Machine-learning estimates, not calculations

When cubic Ir (111) covered by hexagonal Sr (101̄0) is calculated with ML-estimated r2SCAN+rVV10, the work of separation is 3.01 J/m².
When B3 AlSb (110) covered by hexagonal Zn (101̄0) is calculated with ML-estimated r2SCAN+rVV10 (remark: this method failed a lab check: work of separation), the work of separation is 0.79 J/m².